Approximate values from a learned model (not simulated directly).

ML-HSE06 run on InSb2S4Cl in C2/m, no. 12, point defect Mg_In (remark: further charges may be stable) finished: transition level ε(-1/0) measured from the VBM = 0.03 eV